Task: estimate the ML-RPBE result for the (001) surface of CsSc10Hf4S24 in P2/m.
Answer: Ead of C using RPBE 4.3 eV

Q: What does ML-RPBE give for PrFeRhAs2(112) surface in P4/nmm?
A: The Ead of O using RPBE is -0.1 eV.

Q: What does ML-r²SCAN give for the (001) surface of Ba3PtAg in Cmmm?
A: The DFT-r2SCAN adsorption energy of atomic hydrogen is -0.6 eV.

Task: estimate the ML-r²SCAN result for MoNiP(10-10) surface in P-62m.
Answer: DFT-r2SCAN adsorption energy of atomic hydrogen -1.0 eV

Q: What does ML-r²SCAN give for Zr3SbAs5(100) surface in Pm?
A: The DFT-r2SCAN adsorption energy of atomic fluorine is -1.3 eV.

Q: What does ML-RPBE give for Pd2Pt2Cu5Rh11(110) surface in I4mm?
A: The Ead of H using RPBE is -0.5 eV.

Task: estimate the ML model of the study of adsorption in HSE06+D4 (starting from r2SCAN's structures) result for the (10-10) surface of MnAs in P63/mmc.
Answer: adsorption energy ΔE_S calculated with HSE06+D4 -0.7 eV

Q: What does ML-r²SCAN give for AgAu5(20-1) surface in Cm?
A: The DFT-r2SCAN adsorption energy of atomic fluorine is 0.4 eV.

Task: estimate the ML-RPBE result for Nd2Sc2PbSiO(100) surface in C2/m.
Answer: Ead of N using RPBE -1.0 eV

Task: estimate the ML-RPBE result for La2Bi(110) surface in I4/mmm.
Answer: *CO adsorption energy ΔE from RPBE -2.0 eV

Task: estimate the ML-BEEF-vdW, on RPBE's structures result for SnSb3(110) surface in Pmm2.
Answer: adsorption energy ΔE_O calculated with the BEEF-vdW functional 0.7 eV

Q: What does an ML model of the study of adsorption in HSE06+D4 (starting from r2SCAN's structures) give for TaW4S8(100) surface in F-43m?
A: The CO adsorption energy (HSE06+D4) is -1.4 eV.

Q: What does ML-RPBE give for the (121) surface of NiCrO3 in Pnma?
A: The Ead of N using RPBE is 1.5 eV.

Q: What does ML-RPBE give for AcSc2Al5(013) surface in Immm?
A: The Ead of N using RPBE is -1.7 eV.

Task: estimate the ML model of the study of adsorption in HSE06 (starting from r2SCAN's structures) result for Pd8PTe2(100) surface in C2/m.
Answer: Ead of H using HSE06 -0.2 eV

Task: estimate the ML-r²SCAN result for Sn2Bi8Te2Ir3Pt3(0001) surface in R-3m.
Answer: r2SCAN Ead(NH3) -0.6 eV

Task: estimate the ML model of the study of adsorption in HSE06+D4 (starting from r2SCAN's structures) result for Ba3Ca4Ag4(010) surface in Immm.
Answer: CO adsorption energy (HSE06+D4) -1.4 eV

Task: estimate the ML-r²SCAN result for the (110) surface of Zr2ZnSb3 in P-4m2.
Answer: DFT-r2SCAN adsorption energy of atomic hydrogen -0.4 eV

Q: What does ML-RPBE give for Zr4CN3(01-18) surface in R-3m?
A: The *CO adsorption energy ΔE from RPBE is -0.7 eV.

Task: estimate the ML model of the study of adsorption in HSE06+D4 (starting from r2SCAN's structures) result for the (0001) surface of V3S4 in P63/m.
Answer: adsorption energy ΔE_H calculated with HSE06+D4 -0.6 eV

Q: What does ML-RPBE give for FeTi2N3(001) surface in P2_1/m?
A: The Ead of C using RPBE is 3.1 eV.

Q: What does an ML model of the study of adsorption in HSE06 (starting from r2SCAN+rVV10's structures) give for Y3W5V12(110) surface in Ia-3d?
A: The ΔE_ads(CO) at the HSE06 level is -3.3 eV.

Q: What does ML-BEEF-vdW, on RPBE's structures give for the (010) surface of Cs2AgClF8 in Immm?
A: The adsorption energy ΔE_ads of CO calculated with the BEEF-vdW functional is -0.1 eV.

Task: estimate the ML model of the study of adsorption in HSE06+D4 (starting from r2SCAN+rVV10's structures) result for TiTa3C4(201) surface in Cmmm.
Answer: adsorption energy ΔE_H calculated with HSE06+D4 0.1 eV

Task: estimate the ML-r²SCAN result for the (103) surface of BiNbO5 in Immm.
Answer: DFT-r2SCAN adsorption energy of atomic oxygen 2.9 eV

Task: estimate the ML-RPBE result for TiTa6Nb(11-20) surface in P6_3/m.
Answer: *CO adsorption energy ΔE from RPBE -2.6 eV

Task: estimate the ML-r²SCAN result for L21 Ni2VAl(110) surface.
Answer: r2SCAN Ead(OOH) 2.3 eV

Task: estimate the ML model of the study of adsorption in HSE06+D4 (starting from r2SCAN's structures) result for NaAlSiO4(110) surface in I-42d.
Answer: OH adsorption energy (HSE06+D4) 0.8 eV

Task: estimate the ML-RPBE result for Ag5Au2Te4(20-1) surface in C2/m.
Answer: Ead of N using RPBE 2.2 eV

Task: estimate the ML-r²SCAN result for Mo3InSi5(010) surface in Fmm2.
Answer: r2SCAN Ead(NH3) -1.0 eV

Task: estimate the ML-RPBE result for Y6CSe5(31-1) surface in C2/m.
Answer: Ead of Cl using RPBE -2.3 eV

Q: What does ML-RPBE give for the (131) surface of ScNiAl2 in Cmcm?
A: The Ead of H using RPBE is -0.6 eV.